A fitted model's guesses for real and hypothetical materials:

Formula; Space group; System; Method; Remark; Result
amorphous SiO2/HfO2 interface with 10.9×10¹⁴ cations per cm² (50% Ba, 50% Sc) added as an oxide layer; -; -; ML-r²SCAN; "a learned potential made the glass; this method failed a lab check; the HfO2 is largely crystalline"; threshold shift -0.87 V
Y8Sc3In10Pt4; Cm; -; ML-r²SCAN; -; bulk modulus 79 GPa
Ti4SnV2O15; C2/c, monoclinic; -; ML-r2SCAN+U; -; estimated band gap 2.2 eV
InFeN2; Pna21, orthorhombic; Fe vacancy migration, ion charge: 3, path: the easiest; ML-r2SCAN on a learned potential's paths; -; migration barrier 1.8 eV
non-crystalline 52SnO2·37GeO2·11CaO; -; -; ML-r2SCAN+rVV10; a learned potential made the glass; formation energy -1.8 eV/atom
Ba2Sr16TeO19(101) surface; C2221, orthorhombic; -; ML-r²SCAN; -; ionization potential 2.6 eV
CrB-type NiB(110) deposited on tetragonal Pb2ZrTiO6(100) [perovskite (110)]; -; -; ML-r2SCAN+rVV10 with HSE06 band edges; this method failed a lab check; electron barrier 1.1 eV
Sr2NBr (strontium nitride bromide); R-3m, rhombohedral; calculated at 300 K; ML-r2SCAN+rVV10; -; isotopically pure lattice thermal conductivity 4 W/(m K)
MgAl2Te2S2; C2, monoclinic; -; ML-HSE06; -; estimated band gap 3.1 eV
Pb(001)/Y2Si2O7(111) interface; -; -; ML-r2SCAN+rVV10 with HSE06 band edges; -; electron barrier 2.6 eV
amorphous As81Ta15Al4 oxynitride with 31% N; -; -; ML-HSE06; a learned potential made the glass; estimated gap with tail states 3.1 eV
InP/In0.75Ga0.25As0.375P0.625 interface, coherently strained to (001)-oriented InP; -; -; ML-HSE06 + SOC; this method failed a lab check; hole barrier from the first layer into the second -0.2 eV